crystal  space group  method  remark  result
VPt6Ir  P42/mnm  ML-DFT-r2SCAN  -  unscreened plasma frequency 4.68 eV
Eu2GeS4  P21/m  ML-r2SCANh  without LO-TO splitting  ω_max(Γ) 417 cm⁻¹
C13H12N4Te4  P21  ML-r2SCAN+rVV10  -  electron effective mass 2.9 m_e
Cs4OF2  P2  ML-DFT-r2SCAN  -  effective mass of a hole (m*_h) 6.4 m_e